Estimates for ideal, clean interfaces

crystal & functional & remark & work of separation [J/m2] \\
\hline
CuAu(101) on NbN(110) (rock salt structure) & ML-estimated r²SCAN+rVV10 & this method has passed no lab check, and failed one on pairs that react & 2.8 \\
Fm-3m Cu(100) on I4/mmm Ba2ZnN2(110) & ML-estimated r²SCAN+rVV10 & this method failed a lab check: work of separation & 1.33 \\
TmTl(110) grown on TiO₂(101) (I4₁/amd) & ML-estimated r²SCAN+rVV10 & this method failed a lab check: work of separation & 2.09 \\
I4/mmm Y2BiO2(101) on Cmcm ZrSi2(001) & ML-estimated r²SCAN+rVV10 & - & 1.29 \\
RuO₂(100) grown on NaRhO₂(10-14) & ML-estimated r²SCAN+rVV10 & this method failed a lab check: work of separation & 1.44 \\
ZrSi₂(021) grown on AlInP₂(100) [zincblende (110)] & ML-estimated r²SCAN+rVV10 & this method failed a lab check: work of separation & 1.38 \\
MoSe₂(0001) grown on Cs₂TeCl₆(111) & ML-estimated r²SCAN+rVV10 & - & 0.24 \\
Hf(0001) on Si3N4(0001) (β-silicon nitride structure) & ML-estimated r²SCAN+rVV10 & this method failed its lab check & 3.56 \\
Nb₄O₅(201) grown on V₃Ge(111) & ML-estimated r²SCAN+rVV10 & - & 3.08 \\
TiO₂(110) (P4₂/mnm) grown on Tb₂O₂Te(101) & ML-estimated r²SCAN+rVV10 & - & 1.26 \\
Zn(0001) on top of MoN(10−11) & ML-estimated r²SCAN+rVV10 & this method has passed no lab check, and failed one on pairs that react & 2.16 \\
Fm-3m BaS(100) on I4/mmm Ca4Sb2O(001) & ML-estimated r²SCAN+rVV10 & - & 1.04 \\
CrO₂(110) grown on CaNb₂O₄(100) & ML-estimated r²SCAN+rVV10 & this method failed a lab check: work of separation & 2.54 \\
P63/mmc NiSb(10-11) on C2/m GaTe(20-1) & ML-estimated r²SCAN+rVV10 & this method failed a lab check: work of separation & 0.7 \\
BaSb₂O₆(11-20) grown on SnSe(010) (Cmcm) & ML-estimated r²SCAN+rVV10 & - & 0.59 \\
Ag(001) on HfO2(001) (baddeleyite structure) & ML-estimated r²SCAN+rVV10 & this method failed a lab check: a work of adhesion's change between two substrates & 0.83 \\
PtSe₂(0001) grown on BaMoO₃(111) & ML-estimated r²SCAN+rVV10 & - & 1.71 \\
P3121 Te(10-10) on I4/mmm SnF4(001) & ML-estimated r²SCAN+rVV10 & - & 0.23 \\
Cu₂SnTe₃(010) grown on PdAs₂(110) & ML-estimated r²SCAN+rVV10 & - & 1.06 \\
Pm-3m RuAl(100) on Pm-3m SrMg(100) & ML-estimated r²SCAN+rVV10 & - & 3.51 \\
TaGe₂(0001) grown on Cs(111) & ML-estimated r²SCAN+rVV10 & - & 0.81 \\
I4/mcm Cr5B3(101) on P63/mmc Pm(0001) & ML-estimated r²SCAN+rVV10 & - & 3.76 \\
Mn₅Ge₃(10-10) grown on MgWO₄(010) & ML-estimated r²SCAN+rVV10 & this method failed a lab check: work of separation & 0.55 \\
Al3Sc(111) on Ca-ended CaTiO3(010) (orthorhombic perovskite structure) & ML-estimated r²SCAN+rVV10 & this method failed a lab check: a work of adhesion's change between two substrates & 1.12 \\
HfRu(110) grown on TiTe₂(0001) & ML-estimated r²SCAN+rVV10 & - & 1.94 \\
I-4 Ti3Ge(101) on I-42d MgGeP2(100) & ML-estimated r²SCAN+rVV10 & this method failed a lab check: work of separation & 3.05 \\
Ru(0001) grown on HoTe(100) & ML-estimated r²SCAN+rVV10 & - & 2.47 \\
Zr(10-11) grown on BaPd(111) & ML-estimated r²SCAN+rVV10 & - & 2.37 \\
V₃S(100) grown on YGe(010) & ML-estimated r²SCAN+rVV10 & - & 2.66 \\
Ir₂Si(100) grown on HfGe₂(010) & ML-estimated r²SCAN+rVV10 & - & 4.82 \\
Ni₃Si(100) grown on ZrAl₃(001) & ML-estimated r²SCAN+rVV10 & - & 5.05 \\
Pt(110) grown on Y₂C₃(110) & ML-estimated r²SCAN+rVV10 & - & 4.65 \\